## B3Si [Imma, No. 74], tellurium interstitial
an ML model of the study of a defect (r2SCAN, against HSE06's band edges) results
remark: further charges may be stable
ΔH_f of the defect at E_F = E_VBM + E_g/2 in its most favorable growth limit: 5.20 eV

## Ba2NPS2Se4 [C2/c, No. 15], nitrogen vacancy, at the defect's most favorable μ limit
ML-r2SCAN+rVV10 with HSE06 band edges results
remark: further charges may be stable
ΔH_f (E_F = E_VBM + E_g/2): 1.60 eV

## ordered GeTe0.5Se0.5 [Pm, No. 6], lithium interstitial
an ML model of the study of a defect (r2SCAN+rVV10, against HSE06's band edges) results
remark: further charges may be stable
ΔH_f of the defect at E_F = E_VBM + E_g/2 in its most favorable growth limit: 1.26 eV

## CaAl2O(BO3)2 [R-3c], C on O's site, in the growth that favours it most
ML-r2SCAN with HSE06 band edges results
remark: further charges may be stable
ΔH_f (E_F = E_VBM + E_g/2): 4.61 eV

## CeCrS3 [Pnma, No. 62], nitrogen incorporated on the sulfur sublattice, at the defect's most favorable μ limit
ML-r2SCAN with HSE06 band edges results
remark: further charges may be stable
ΔH_f (E_F = E_VBM + E_g/2): 2.29 eV

## Ag7Hg7RbS9 [C2/c, No. 15], silver-on-mercury antisite defect, at the defect's most favorable μ limit
ML-r2SCAN+rVV10 with HSE06 band edges results
remark: further charges may be stable
ΔH_f (E_F = E_VBM + E_g/2): 0.30 eV

## MgO3Sn [R-3, No. 148], rhodium incorporated on the tin sublattice
an ML model of the study of a defect (r2SCAN, against HSE06's band edges, with one trapped carrier's self-interaction removed) results
remark: further charges may be stable
ΔH_f of the defect at E_F = E_VBM + E_g/2 in its most favorable growth limit: 0.63 eV

## MgHg2Cd2Se5 [I-4m2], interstitial H
an ML model of the study of a defect (r2SCAN+rVV10, against HSE06's band edges) results
remark: further charges may be stable
ΔH_f of the defect at E_F = E_VBM + E_g/2 in its most favorable growth limit: 0.99 eV

## OsSe2 [Pnnm], interstitial H
an ML model of the study of a defect (r2SCAN, against HSE06's band edges) results
remark: further charges may be stable
ΔH_f of the defect at E_F = E_VBM + E_g/2 in its most favorable growth limit: 1.60 eV

## AlAuBa2S4 [I-4, No. 82], sulfur vacancy, at the defect's most favorable μ limit
ML-r2SCAN with HSE06 band edges results
remark: further charges may be stable
ΔH_f (E_F = E_VBM + E_g/2): 2.20 eV

## Ru3Al2Sn3 [P-1], Sn vacancy, in the growth that favours it most
ML-r2SCAN with HSE06 band edges results
remark: further charges may be stable
ΔH_f (E_F = E_VBM + E_g/2): 1.20 eV

## BaGe2As2 [P42mc], S on As's site, in the growth that favours it most
ML-r2SCAN+rVV10 with HSE06 band edges results
remark: further charges may be stable
ΔH_f (E_F = E_VBM + E_g/2): 1.38 eV

## As2BGa [I-42d, No. 122], gallium vacancy, at the defect's most favorable μ limit
ML-r2SCAN with HSE06 band edges results
remark: further charges may be stable
ΔH_f (E_F = E_VBM + E_g/2): 1.92 eV

## GeIn2P4Zn [P3m1, No. 156], germanium-on-indium antisite defect, at the defect's most favorable μ limit
ML-r2SCAN with HSE06 band edges results
remark: further charges may be stable
ΔH_f (E_F = E_VBM + E_g/2): -0.08 eV

## BCuS2 [P41212, No. 92], hydrogen interstitial
an ML model of the study of a defect (r2SCAN+rVV10, against HSE06's band edges) results
remark: further charges may be stable
ΔH_f of the defect at E_F = E_VBM + E_g/2 in its most favorable growth limit: 1.39 eV

## SrAl2S4 [Fddd], Mn on Al's site, in the growth that favours it most
ML-r2SCAN with HSE06 band edges results
remark: further charges may be stable
ΔH_f (E_F = E_VBM + E_g/2): 0.06 eV